Machine-learning estimates, not calculations

{"formula": "VN(100)/monoclinic ZrO2(110) interface", "xc": "surrogate r2SCAN+rVV10", "remark": "this method failed a lab check: work of separation", "interface separation energy [J m-2]": 1.43}
{"formula": "YGa2(10-11)/NiAl(110) interface", "xc": "surrogate r2SCAN+rVV10", "interface separation energy [J m-2]": 2.46}
{"formula": "Ge2ON2(100)/InGaSb2(100) [zincblende (110)] interface", "xc": "surrogate r2SCAN+rVV10", "interface separation energy [J m-2]": 1.91}
{"formula": "hexagonal C(0001)/TaSi2(0001) interface", "xc": "surrogate r2SCAN+rVV10", "interface separation energy [J m-2]": 0.45}
{"formula": "OsP2(001)/CuCl(110) interface", "xc": "surrogate r2SCAN+rVV10", "interface separation energy [J m-2]": 1.39}
{"formula": "CoSn(20-21)/Sr2Ge(100) interface", "xc": "surrogate r2SCAN+rVV10", "remark": "this method failed a lab check: work of separation", "interface separation energy [J m-2]": 1.3}
{"formula": "Gd2BiO2(001)/ZrAl3(001) interface", "xc": "surrogate r2SCAN+rVV10", "interface separation energy [J m-2]": 2.62}
{"formula": "Fm-3m MgS(100) on Amm2 BaTiO3(100)", "xc": "surrogate r2SCAN+rVV10", "interface separation energy [J m-2]": 0.64}
{"formula": "Pm-3m SrTl(111) on R-3m B13C2(0001)", "xc": "surrogate r2SCAN+rVV10", "interface separation energy [J m-2]": 2.57}
{"formula": "InSe(0001) (P63/mmc)/Te(10-10) interface", "xc": "surrogate r2SCAN+rVV10", "interface separation energy [J m-2]": 0.24}
{"formula": "TmTl(111)/rhombohedral MoS2(0001) interface", "xc": "surrogate r2SCAN+rVV10", "remark": "this method failed a lab check: work of separation", "interface separation energy [J m-2]": 1.53}
{"formula": "Fm-3m Au(111) on Fm-3m NaI(110)", "xc": "surrogate r2SCAN+rVV10", "remark": "this method failed a lab check: work of separation", "interface separation energy [J m-2]": 0.56}
{"formula": "Ni2In3(0001)/TiB(101) interface", "xc": "surrogate r2SCAN+rVV10", "interface separation energy [J m-2]": 3.1}
{"formula": "ScGe(001)/YNbO4(010) interface", "xc": "surrogate r2SCAN+rVV10", "remark": "this method failed a lab check: work of separation", "interface separation energy [J m-2]": 1.3}
{"formula": "Cmcm ScGe2(010) on Pm-3m BaNbO3(100)", "xc": "surrogate r2SCAN+rVV10", "interface separation energy [J m-2]": 1.88}
{"formula": "PdSb2(111)/ZrRu(111) interface", "xc": "surrogate r2SCAN+rVV10", "interface separation energy [J m-2]": 3.77}
{"formula": "TaSe3(10-1)/Pt6Si5(001) interface", "xc": "surrogate r2SCAN+rVV10", "interface separation energy [J m-2]": 0.79}
{"formula": "P-3m1 MgBr2(0001) on P63/mmc CuScO2(10-10)", "xc": "surrogate r2SCAN+rVV10", "interface separation energy [J m-2]": 0.25}
{"formula": "BaO(110) covered by CuPd(110)", "xc": "surrogate r2SCAN+rVV10", "remark": "this method failed a lab check: a work of adhesion's change between two substrates", "work of interfacial separation per unit area [J m-2]": 1.36}
{"formula": "Ru(10-11)/LaCuOS(101) interface", "xc": "surrogate r2SCAN+rVV10", "remark": "this method failed a lab check: work of separation", "interface separation energy [J m-2]": 2.09}
{"formula": "Ta2N(10-10)/ScB12(110) interface", "xc": "surrogate r2SCAN+rVV10", "interface separation energy [J m-2]": 4.52}
{"formula": "Pd3Te2(021)/CaPdF6(01-12) interface", "xc": "surrogate r2SCAN+rVV10", "remark": "this method failed a lab check: work of separation", "interface separation energy [J m-2]": 0.98}
{"formula": "P21/c LaTaO4(001) on F-43m GaN(110)", "xc": "surrogate r2SCAN+rVV10", "interface separation energy [J m-2]": 1.39}
{"formula": "NiMnSb(110)/ZnAl2O4(110) interface", "xc": "surrogate r2SCAN+rVV10", "remark": "this method failed a lab check: work of separation", "interface separation energy [J m-2]": 1.77}
{"formula": "CuAu(001)/Lu(10-10) interface", "xc": "surrogate r2SCAN+rVV10", "interface separation energy [J m-2]": 3.89}
{"formula": "NbP(101)/Lu(10-10) interface", "xc": "surrogate r2SCAN+rVV10", "interface separation energy [J m-2]": 4}
{"formula": "Ti3InN(100)/ThS2(100) interface", "xc": "surrogate r2SCAN+rVV10", "remark": "this method failed a lab check: work of separation", "interface separation energy [J m-2]": 1.84}
{"formula": "t-HfO2(100)/GdVO4(110) interface", "xc": "surrogate r2SCAN+rVV10", "interface separation energy [J m-2]": 1.56}
{"formula": "In(101)/YPd3(100) interface", "xc": "surrogate r2SCAN+rVV10", "interface separation energy [J m-2]": 3.07}
{"formula": "Nb2GaC(10-10)/PbTe(100) interface", "xc": "surrogate r2SCAN+rVV10", "remark": "this method failed a lab check: work of separation", "interface separation energy [J m-2]": 0.91}
{"formula": "Fm-3m SrSe(100) on Pnma YF3(010)", "xc": "surrogate r2SCAN+rVV10", "interface separation energy [J m-2]": 0.49}
{"formula": "Lu(0001)/RuAl(111) interface", "xc": "surrogate r2SCAN+rVV10", "interface separation energy [J m-2]": 4.91}